Approximate values: calculated results with some random noise added.

The approximate hybrid DFT (HSE06) barrier to long-range migration in three dimensions for Ga migration by the interstitial mechanism in Y3Al5O12 (Ia-3d, garnet, charge +1) is about 0.35 eV.
For Al hopping between interstitial positions in BN (F-43m, No. 216, zinc-blende, q=+1) (remark: At the highest saddle the closed shell isn't the lowest electronic state), the approximate DFT (r2SCAN) barrier to long-range migration in three dimensions is 4.3 eV.
Here the migration barrier height along [0 0 1] for Au hopping between interstitial positions in HfO₂ (Pca2₁, No. 29, polar orthorhombic, q=+3) is given by approximate hybrid DFT (HSE06) as 2.5 eV.
Approximate DFT (r2SCAN) predicts the barrier to long-range migration in three dimensions for B hopping between interstitial positions in W to be 1.59 eV.
Note on He hopping between interstitial positions in ZnTe (q=0): barrier to long-range migration in three dimensions with approximate DFT (r2SCAN) is about 0.5 eV.
Note that the approximate hybrid DFT (HSE06) migration barrier height along [0 0 1] for Mn hopping between interstitial positions in HfO₂ (Pca2₁, No. 29, polar orthorhombic, q=0, unpaired electrons: 1) (remark: If the spin changes on the way, to 3 unpaired electrons, the barrier in r2SCAN could be as low as 1.61 eV; If the spin changes on the way, to 3 unpaired electrons, the barrier in HSE06 could be as low as 1.47 eV) is 2.22 eV.
Going by approximate hybrid DFT (HSE06), the migration barrier within the (0 0 1) plane for H migration by the interstitial mechanism in YOF (R-3m, rhombohedral, charge +1) should be 0.2 eV.
For the migration barrier height along [0 0 1] for Hf migration by the vacancy mechanism in ZrO2 (P21/c, monoclinic, on Zr's site, paired with a vacancy of Zr, charge -4), the approximate DFT (r2SCAN) value is 3.21 eV.
